Properties predicted by machine learning for real and hypothetical materials (not first-principles results)

Crystal, Space group, Case, Theory, Result
ScAuSi, P-62m, "Au_Si + Si_Au antisite pair, charge: 0", ML-r²SCAN, energy to exchange two nearby atoms 1.32 eV
LiTlBa2I6, R3, -, ML-r²SCAN+rVV10, formation energy -1.61 eV per atom